These calculated values have been blurred a little, so none is exact

Task: estimate the approximate HSE06 result for the first-neighbour pair formed by the Zn_Ga substitutional defect and a single S atom replacing P in zinc-blende GaP.
Answer: binding energy (positive if they attract) (between neutral defects) 3.07 eV

Task: estimate the approximate HSE06 result for a complex of substitutional Cl on the C sublattice and Si substituting for C in 4H-SiC [P63mc].
Answer: fixed-charge binding energy (q = +1) 0.04 eV

Q: What does approximate HSE06 give for B replacing a Si atom next to Si replacing a N atom in beta-Si3N4 (remark: B_Si–Si_N(-2) can rearrange into a lower defect; B_Si–Si_N can rearrange into a lower defect)?
A: The charge-conserving binding energy for B_Si(-1) + Si_N(-1) → B_Si–Si_N(-2) is -0.13 eV.

Task: estimate the approximate HSE06 result for the N_P-O_P pair in zinc-blende InP [F-43m].
Answer: binding energy (positive if they attract) (N_P(0) + O_P(0) + e⁻ → N_P–O_P(-1)) 0.48 eV

Q: What does approximate HSE06 give for a vacancy on the Se sublattice directly beside Mo occupying one W site in bulk 2H-WSe2?
A: The binding energy (positive if they attract) (between neutral defects) is 0.5 eV.

Task: estimate the approximate HSE06 result for Na replacing a Sn atom paired with Y in place of one Sn atom in alpha-SnO [P4/nmm].
Answer: binding energy for all-neutral constituents 1.31 eV

Q: What does approximate HSE06 give for Y replacing a Hf atom next to the O vacancy in hafnon, HfSiO4?
A: The binding energy (positive if they attract) (Y_Hf(-1) + v_O(-2) → Y_Hf–v_O(-3)) is -1.46 eV.

Q: What does approximate HSE06 give for the 1NN complex of an interstitial O atom with the Ge-on-Y substitution in bixbyite Y2O3 (remark: the host may rearrange around Ge_Y–O_i(+3))?
A: The defect-pair binding energy for Ge_Y(+1) + O_i(+2) → Ge_Y–O_i(+3) is 0.42 eV.

Q: What does approximate HSE06 give for the 1NN complex of a vacant Hf site with the O vacancy in polar orthorhombic HfO2 (remark: v_Hf–v_O(-6) may not be converged; v_Hf(-4) may not be converged; v_Hf can rearrange into a lower defect)?
A: The binding energy (positive if they attract) (Fermi level at the conduction band's bottom) is -0.66 eV.

Q: What does approximate HSE06 give for the nearest-neighbour pair of the W-on-In substitution and C on the O sublattice in cubic In2O3 (remark: C_O–W_In(+7) has rearranged away from the named sites; the host may rearrange around C_O–W_In(+7); C_O–W_In(+7) may not be converged; the host may rearrange around C_O(+4); a level of C_O–W_In may be missing)?
A: The binding energy for C_O(+4) + W_In(+3) → C_O–W_In(+7) is -3.96 eV.

Task: estimate the approximate HSE06 result for the nearest-neighbour pair of O occupying one N site and N substituting for B in bulk hexagonal BN.
Answer: binding energy (positive if they attract) (N_B(0) + O_N(0) → N_B–O_N(0)) 3.9 eV

Task: estimate the approximate HSE06 result for a nearest-neighbor pair of substitutional Hf on the Al sublattice and C substituting for O in α-Al2O3.
Answer: stabilization energy of the pair in C_O(-2) + Hf_Al(+1) → C_O–Hf_Al(-1) 2.18 eV

Q: What does approximate HSE06 give for a nearest-neighbor pair of fluorine on the oxygen site and a F_O substitution in α-quartz SiO2 [P3221]?
A: The complex binding energy with E_F at mid-gap is 0.66 eV.

Q: What does approximate HSE06 give for a complex of Hf in place of one Al atom and N on the O site in rhombohedral LaAlO3 (remark: Hf_Al–N_O(+4) has rearranged away from the named sites; Hf_Al–N_O(+4) may not be converged)?
A: The fixed-charge binding energy (q = +4) is -0.48 eV.

Q: What does approximate HSE06 give for P on Si's site next to interstitial H in Si2N2O [Cmc21]?
A: The binding energy of the neutral pair is 3.73 eV.

Task: estimate the approximate HSE06 result for the nearest-neighbour pair of a vacant Si site and the H_i defect in silicon.
Answer: pair binding energy for a Fermi level at the valence band's top 1.82 eV